formula  space group  system  theory  remark  valence band maximum below the vacuum level [eV]
Rb2FrAlO3  Cmme  (132) surface  ML-r2SCAN meta-GGA  -  2.2
InRbAs₄  C2  (120) face  ML-r2SCAN+rVV10  -  4.1
LuK₂CsTe₃  C2/m  (111̄) face  ML-r2SCAN meta-GGA  -  4.1
PrZr₄PPd₂S₁₂  I4₁/acd  (110) face  ML-r2SCAN meta-GGA  4f levels left out  5.7
MgAcSiN₃  P3₁21  (0001) face  ML-r2SCAN meta-GGA  -  3.4
YLa₂O₄Br  P4/mmm  (001) face  ML-r2SCAN+rVV10  -  7.1
zinc metagermanate (ZnGeO₃)  Amm2  (001) face  ML-r2SCAN+rVV10  -  7.3
Ca2LaTaO6  R-3  (01-12) surface  ML-r2SCAN+rVV10  -  4.9
Mg₂GeS₄  Fd3̄m  (110) face  ML-r2SCAN+rVV10  -  6.0
BaTiO3  P63/mmc  (11-26) surface  ML-r2SCAN+rVV10  -  5.5
Bi₂Pb₄S₇  R3̄m  (112̄0) face  ML-r2SCAN+rVV10  -  5.0
SrLi₄P₂  R3̄m  (0001) face  ML-r2SCAN meta-GGA  -  3.2
Sr2OSe  I-42d  (103) surface  ML-r2SCAN meta-GGA  -  3.5
LiScO2  Pna21  (010) surface  ML-r2SCAN meta-GGA  -  5.5
FeMn₂Sr₃O₆  Cmc2₁  (001) face  ML-r2SCAN meta-GGA  -  3.0
Sc₃TmO₆  R3  (101̄7) face  ML-r2SCAN meta-GGA  4f levels left out  5.7
BeCd₃S₄  I4̄2m  (102) face  ML-r2SCAN+rVV10  -  6.4
magnesia (MgO)  P6₃/mmc  (101̄1) face  ML-r2SCAN meta-GGA  -  4.7
LuScO3  R-3c  (10-14) surface  ML-r2SCAN+rVV10  -  6.2
C₁₉H₁₆N₂OS  P1  (101̄) face  ML-r2SCAN+rVV10  -  5.1
Mo₆LiNa₃Se₈  P1̄  (010) face  ML-r2SCAN meta-GGA  -  3.6
CrLiGeO₄  Imma  (100) face  ML-r2SCAN meta-GGA  -  5.4
Sc₂LaK₃Te₆  C2/m  (311) face  ML-r2SCAN meta-GGA  -  4.7
Ga₂₇P₂₆N  F4̄3m  (110) face  ML-r2SCAN meta-GGA  -  5.5